Machine-learning estimates, not calculations

With ML-estimated DFT-HSE06, we obtain for interstitial silver diffusion in tetragonal ZrO$_2$ (doubly positive) a migration barrier of 1.93 eV. Calculations on interstitial germanium diffusion in zinc blende CdTe (net charge +4) with estimated DFT-r2SCAN yield a migration barrier of 1.26 eV. With ML-DFT-HSE06, we obtain for the chlorine-iron pair (Cl$_{\mathrm{i}}$–Fe$_{\mathrm{i}}$) in h-BN a binding energy E$_b$ (isolated defects minus complex) for (Cl$_{\mathrm{i}}$–Fe$_{\mathrm{i}}$)′ formed from Cl$_{\mathrm{i}}$′ + Fe$_{\mathrm{i}}^{×}$ of 1.03 eV. Calculations on the carbon-potassium pair (C$_{\mathrm{O}}$–K$_{\mathrm{i}}$) in baddeleyite-type HfO$_2$ with ML-DFT-HSE06 (remark: shallow levels aren't counted) yield a (4+/2+) charge transition level below the CBM of 3.08 eV. Calculations on the strontium-zinc pair (Sr$_{\mathrm{Ga}}$–Zn$_{\mathrm{Ga}}$) in cubic GaSb with ML-predicted DFT-HSE06 yield a binding energy E$_b$ (isolated defects minus complex) for Fermi energy at the valence band edge of 0.07 eV. With estimated DFT-HSE06, we obtain for the beryllium-yttrium pair (Be$_{\mathrm{Ga}}$–Y$_{\mathrm{Ga}}$) in zinc blende GaP a binding energy E$_b$ (isolated defects minus complex) for (Be$_{\mathrm{Ga}}$–Y$_{\mathrm{Ga}}$)′ formed from Be$_{\mathrm{Ga}}$′ + Y$_{\mathrm{Ga}}^{×}$ of 0.15 eV. Calculations on Cl on Si's site next to Zr on C's site in 4H-SiC [P63mc] with ML-estimated DFT-HSE06 (remark: shallow levels aren't counted) yield a (+/0) charge transition level above the VBM of 2.05 eV. With estimated DFT-HSE06, we obtain for the platinum-beryllium pair (Pt$_{\mathrm{Si}}$–Be$_{\mathrm{i}}$) in diamond cubic Si a binding energy E$_b$ (isolated defects minus complex) for (Pt$_{\mathrm{Si}}$–Be$_{\mathrm{i}}$)$^{•}$ formed from Pt$_{\mathrm{Si}}^{×}$ + Be$_{\mathrm{i}}^{•}$ of 1.18 eV. Calculations on the magnesium-niobium pair (Mg$_{\mathrm{Si}}$–Nb$_{\mathrm{Si}}$) in beta-Si$_3$N$_4$ with ML-estimated DFT-HSE06 yield a binding energy E$_b$ (isolated defects minus complex) for (Mg$_{\mathrm{Si}}$–Nb$_{\mathrm{Si}}$)′ formed from Mg$_{\mathrm{Si}}$′′ + Nb$_{\mathrm{Si}}^{•}$ of 1.5 eV. Calculations on the arsenic-germanium pair (As$_{\mathrm{N}}$–Ge$_{\mathrm{Al}}$) in wurtzite AlN [P6$_3$mc] with estimated DFT-HSE06 (remark: shallow levels aren't counted) yield a (3+/2+) charge transition level above the VBM of 0.04 eV. With ML-predicted DFT-HSE06, we obtain for Te on As's site next to interstitial Mn in zinc-blende GaAs [F-43m] a binding energy E$_b$ (isolated defects minus complex) for neutral defects of 0.08 eV. With ML-DFT-HSE06, we obtain for the nitrogen-cobalt pair (N$_{\mathrm{O}}$–Co$_{\mathrm{i}}$) in C-type Y$_2$O$_3$ (remark: shallow levels aren't counted) a (0/-) charge transition level below the CBM of 0.97 eV. With ML-estimated DFT-r2SCAN, we obtain for interstitial arsenic diffusion in tetragonal SnO (net charge +5) a migration barrier of 1.36 eV. Calculations on the molybdenum-sodium pair (Mo$_{\mathrm{Ga}}$–Na$_{\mathrm{Ga}}$) in CuAu-type In$_{0.5}$Ga$_{0.5}$As (atomically ordered alloy) with ML-predicted DFT-HSE06 (remark: shallow levels aren't counted) yield a (0/-) charge transition level above the VBM of 0.08 eV. Calculations on Nb migration by the interstitial mechanism in C [Fd-3m] (diamond-cubic, charge -1) with estimated DFT-r2SCAN yield a migration barrier of 3.67 eV. With ML-DFT-HSE06, we obtain for the lithium-silicon pair (Li$_{\mathrm{W}}$–Si$_{\mathrm{W}}$) in 2H-WS$_2$ [P6$_3$/mmc] (remark: shallow levels aren't counted) a (2-/3-) charge transition level above the VBM of 1.22 eV. Calculations on diffusion of zinc-site lanthanum via zinc vacancies in zinc blende ZnTe (singly negative) with ML-predicted DFT-r2SCAN yield a migration barrier of 1.66 eV. With ML-DFT-HSE06, we obtain for the vacancy-copper pair (V$_{\mathrm{Sc}}$–Cu$_{\mathrm{i}}$) in bixbyite Sc$_2$O$_3$ a binding energy E$_b$ (isolated defects minus complex) for neutral defects of 7.26 eV. Calculations on the nitrogen-phosphorus pair (N$_{\mathrm{O}}$–P$_{\mathrm{O}}$) in tetragonal rutile SnO$_2$ with surrogate DFT-HSE06 (remark: shallow levels aren't counted) yield a (5+/4+) charge transition level above the VBM of 0.44 eV. With estimated DFT-HSE06, we obtain for the fluorine-lithium pair (F$_{\mathrm{i}}$–Li$_{\mathrm{i}}$) in alpha-quartz SiO$_2$ [P3$_2$21] a binding energy E$_b$ (isolated defects minus complex) for (F$_{\mathrm{i}}$–Li$_{\mathrm{i}}$)$^{×}$ formed from F$_{\mathrm{i}}$′ + Li$_{\mathrm{i}}^{•}$ of 1.49 eV. Calculations on the tungsten-vacancy pair (W$_{\mathrm{Hf}}$–V$_{\mathrm{Hf}}$) in ordered Hf$_{0.5}$Zr$_{0.5}$O$_2$ [Pc] (atomically ordered alloy) with ML-predicted DFT-HSE06 yield a binding energy E$_b$ (isolated defects minus complex) for (W$_{\mathrm{Hf}}$–V$_{\mathrm{Hf}}$)′′′′ formed from W$_{\mathrm{Hf}}^{×}$ + V$_{\mathrm{Hf}}$′′′′ of 0.17 eV. With ML-DFT-HSE06, we obtain for the zinc-iron pair (Zn$_{\mathrm{O}}$–Fe$_{\mathrm{i}}$) in B4 ZnO a binding energy E$_b$ (isolated defects minus complex) for (Zn$_{\mathrm{O}}$–Fe$_{\mathrm{i}}$)$^{••}$ formed from Zn$_{\mathrm{O}}^{•}$ + Fe$_{\mathrm{i}}^{•}$ of 0.92 eV. Calculations on the barium-gallium pair (Ba$_{\mathrm{Ge}}$–Ga$_{\mathrm{Ge}}$) in zinc blende Si$_{0.5}$Ge$_{0.5}$ [F$\bar{4}$3m] (atomically ordered alloy) with ML-predicted DFT-HSE06 yield a binding energy E$_b$ (isolated defects minus complex) for Fermi energy at the valence band edge of 0.8 eV. Calculations on Hf migration by the vacancy mechanism in CaF2 [Fm-3m] (fluorite-type, on Ca's site, paired with a vacancy of Ca, charge -2) with surrogate DFT-r2SCAN yield a migration barrier of 2.42 eV.